crystal; symmetry; functional; remark; highest Γ-point phonon frequency [cm-1]
Na3SF3; R-3; ML-r2SCAN+rVV10; without LO-TO splitting; 461
RhTaMoO7; P21/c; ML-r2SCAN+rVV10; without LO-TO splitting; 915
BaNa15In5O9F12; Cmc2_1; ML-r2SCAN meta-GGA; without LO-TO splitting; 580
Zn2MoO5; C2; ML-r2SCAN meta-GGA; without LO-TO splitting; 902
Rb3SbS3; P2_13; ML-r2SCAN+rVV10; without LO-TO splitting; 341
Y4CoSb2MoO16; C2/m; ML-r2SCAN+U; without LO-TO splitting; 806
GaB4As5; I-4; ML-r2SCAN meta-GGA; without LO-TO splitting; 687
C16H12GaN2O4; P-1; ML-r2SCAN+rVV10; without LO-TO splitting; 3264